Output of a DFT surrogate for known or invented materials (not simulated directly).

ML-DFT (r2SCAN) run on Ni2RuRh [I-4m2] finished: ε2^inter(0.75 eV) = 121
ML-DFT (r2SCAN) run on Mg2ZnGa2 [Fdd2] finished: ε2^inter(0.75 eV) = 76
ML-DFT (r2SCAN) run on Co12AsS [Cmmm] finished: ε2^inter(0.75 eV) = 61
ML-DFT (r2SCAN) run on LaCu5Au7 [I4/m] finished: ε2^inter(0.75 eV) = 74
ML-DFT (r2SCAN) run on Ba2CoAg2C3 [R3] finished: ε2^inter(0.75 eV) = 14.2
ML-DFT (r2SCAN) run on TaZr2SnC [P4/mmm] finished: ε2^inter(0.75 eV) = 33.1
ML-DFT (r2SCAN) run on LaRuN2 [Amm2] finished: ε2^inter(0.75 eV) = 8.7
ML-DFT (r2SCAN) run on KHf3Mo4O9 [C2/c] finished: ε2^inter(0.75 eV) = 2.48